Rough figures, taken from calculations and perturbed at random

Task: estimate the approximate HSE06 result for a P_Si-O_i pair in quartz (silica) in P3_221, no. 154.
Answer: (+/0) donor level above the valence band 2.07 eV

Task: estimate the approximate HSE06 result for a Zr_Hf-V_O pair in monoclinic hafnium oxide.
Answer: (0/−) acceptor level above the valence band 5.29 eV

Task: estimate the approximate HSE06 result for a C_N-Li_Al pair in wurtzite aluminum nitride (remark: C_N–Li_Al can rearrange into a lower defect).
Answer: binding energy E_b (positive if bound) for C_N^{-} + Li_Al^{-} → (C_N-Li_Al)^{2-} 0.85 eV

Q: What does approximate HSE06 give for a N_Te-N_Te pair in cubic zinc telluride in F-43m, no. 216 (remark: the host may rearrange around N_Te–N_Te(+2))?
A: The binding energy E_b (positive if bound) for N_Te^{-} + N_Te^{-} + 4 h⁺ → (N_Te-N_Te)^{2+} is 1.82 eV.

Q: What does approximate HSE06 give for a S_C-H_i pair in 4H-silicon carbide?
A: The binding energy E_b (positive if bound) for neutral defects is 2.55 eV.

Task: estimate the approximate HSE06 result for F on O's site next to Nb on Zr's site in monoclinic ZrO2 in P21/c.
Answer: (+/0) donor level above the valence band 4.6 eV

Q: What does approximate HSE06 give for a Li_i-O_i pair in c-silicon?
A: The binding energy E_b (positive if bound) for neutral defects is 0.39 eV.

Q: What does approximate HSE06 give for Be hopping between interstitial positions in ordered crystalline IGZO (doubly positive)?
A: The migration energy barrier along the [0 1 0] direction is 1.2 eV.

Q: What does approximate HSE06 give for an Al_Sc-V_O pair in cubic scandium oxide?
A: The binding energy E_b (positive if bound) for Al_Sc^{0} + V_O^{2+} → (Al_Sc-V_O)^{2+} is 0.53 eV.

Task: estimate the approximate HSE06 result for a N_Se-V_W pair in 2H-tungsten diselenide (remark: N_Se–v_W(0) is lower with its parts further apart).
Answer: binding energy E_b (positive if bound) for neutral defects -0.38 eV

Task: estimate the approximate HSE06 result for La on Zr's site next to Si on Hf's site in HfZrO4 in Pc (an ordered alloy).
Answer: binding energy E_b (positive if bound) for La_Zr^{-} + Si_Hf^{0} → (La_Zr-Si_Hf)^{-} 1.3 eV

Q: What does approximate r2SCAN give for Hf hopping between interstitial positions in zinc-blende boron arsenide (doubly positive)?
A: The energy barrier for three-dimensional migration is 2.71 eV.

Task: estimate the approximate HSE06 result for a Zr_Ga-V_O pair in monoclinic gallium oxide.
Answer: binding energy E_b (positive if bound) for neutral defects -0.3 eV

Task: estimate the approximate HSE06 result for a Si_As-V_As pair in zinc-blende gallium arsenide (remark: v_As can rearrange into a lower defect).
Answer: binding energy E_b (positive if bound) for Fermi energy at the valence band edge 1.03 eV

Task: estimate the approximate HSE06 result for a Cl_S-H_i pair in 2H-tungsten disulfide.
Answer: (2+/0) transition level above the valence band 0.08 eV

Task: estimate the approximate HSE06 result for a Hf_Al-La_Al pair in α-alumina in R-3c, no. 167.
Answer: binding energy E_b (positive if bound) for Hf_Al^{+} + La_Al^{0} → (Hf_Al-La_Al)^{+} 0.84 eV

Q: What does approximate HSE06 give for Mg hopping between interstitial positions in zircon-type ZrSiO4 (doubly positive)?
A: The migration energy barrier along the [0 0 1] direction is 0.59 eV.

Q: What does approximate r2SCAN give for Hf migration by the interstitial mechanism in YOF in R-3m (rhombohedral, charge +4) (remark: r2SCAN's barrier changed by +0.34 eV from the smaller supercell to the larger, so it may not be converged in the cell's size; In r2SCAN the search met a form with two or more host atoms on other elements' sites, 3.1 eV under the path's top; The lowest form's or the saddle's largest moves, in the smaller cell and then in HSE06, add up to over 0.8 Å, so HSE06's value is less sure)?
A: The barrier to migration along the (0 0 1) plane is 3.18 eV.

Task: estimate the approximate HSE06 result for a Cl_Se-V_Se pair in zinc-blende ZnSe in F-43m, no. 216 (remark: the host may rearrange around Cl_Se–v_Se(+1); the host may rearrange around Cl_Se–v_Se(-1)).
Answer: (+/−) transition level above the valence band 2.43 eV

Task: estimate the approximate HSE06 result for an O_N-Si_B pair in h-boron nitride (remark: O_N–Si_B(-2) may not be converged).
Answer: (0/2−) transition level above the valence band 4.7 eV

Task: estimate the approximate HSE06 result for Cl migration by the interstitial mechanism in GaSb in F-43m (zinc-blende, charge -1).
Answer: energy barrier for three-dimensional migration 0.82 eV

Q: What does approximate HSE06 give for a Cu_Zn-In_Zn pair in wurtzite zinc oxide?
A: The binding energy E_b (positive if bound) for Cu_Zn^{0} + In_Zn^{+} + e⁻ → (Cu_Zn-In_Zn)^{0} is 0.6 eV.

Q: What does approximate HSE06 give for a Na_Ca-Y_Ca pair in alpha-calcium fluoride?
A: The (+/0) donor level above the valence band is 0.84 eV.

Task: estimate the approximate r2SCAN result for Fe hopping between interstitial positions in zircon-type hafnium silicate (net charge 0, unpaired electrons: 2).
Answer: migration energy barrier along the [0 0 1] direction 0.64 eV